ML estimates for known or invented materials:

AgSbO3/AgNbO3 heterojunction grown on La0.5Y0.5Sc0.5Lu0.5O3(001) by an ML model of a dielectric-dependent hybrid + spin-orbit coupling (remark: this method failed a lab check) → hole barrier from the first layer into the second -0.13 eV
amorphous SiO2/HfO2 interface modified by an oxide layer of 75 at.% Sc and 25 at.% Nb on a cation basis by ML-r²SCAN (remark: a learned potential made the glass; this method failed a lab check; the HfO2 is largely crystalline) → threshold shift -0.095 V
V8Cr2Mn in C2/m, (100)-oriented surface by ML-r²SCAN → surface energy 2.63 J/m2
Ba4Pt2HfTiO12 in P-3m1, (0001)-oriented surface by ML-r2SCAN+rVV10 → ionization energy 4.08 eV
RhSnPO6 in P312 by ML-r²SCAN → electronic permittivity 5.24
AlGaAs (6.25% Al)/In0.0625Al0.875Ga0.0625As heterojunction grown on Si0.625Ge0.375(001) by ML-HSE06 + spin-orbit coupling (remark: this method failed a lab check) → hole barrier from the first layer into the second 0.43 eV
Zn2CrO4 in Fd-3m by ML-r2SCAN+U → shear modulus 61 GPa
amorphous Sc38Ni35Hf27 oxide by ML-r2SCAN with HSE06's shift (remark: a learned potential made the glass; this method failed a lab check) → predicted Tauc gap 4.76 eV
non-crystalline B18Fe78Ta4 by ML-r²SCAN (remark: a learned potential made the glass; the modulus is about 15% above a fully relaxed glass's) → Young's modulus 171 GPa
InBi2Ge3 in Ama2 by ML-r²SCAN → predicted band gap 0.00 eV
CuAlSe2 in I-42d, Al_i, growth conditions most conducive to defect formation by ML-r2SCAN with HSE06 band edges (remark: further charges may be stable) → formation energy with Fermi level in mid gap 4.00 eV
film of Pb(111) on Na2O(111) (antifluorite type) by ML-r2SCAN+rVV10 with HSE06 band edges → electron barrier 1.93 eV